Estimated by a model fitted to DFT

| formula | symmetry | case | theory | binding energy (positive if they attract) (B_In(0) + Mg_In(-1) → B_In–Mg_In(-1)) [eV] |
|---|---|---|---|---|
| zinc-blende InP | F-43m | Mg atom occupying an In site beside B on the In site | ML-HSE06 | 0.02 |